Approximate values from a learned model for possibly hypothetical materials (not simulated directly).

## non-crystalline 72.6HfO2–22.9Ta2O5–4.5La2O3 (mol%)
ML-r2SCAN+rVV10 results
remark: a learned potential made the glass
mean coordination of the cations: 6.30

## non-crystalline 51.5Al2O3–22.7ZrO2–18.2MgO–7.6HfO2 (mol%)
ML-r2SCAN+rVV10 results
remark: a learned potential made the glass
mean coordination of the cations: 4.97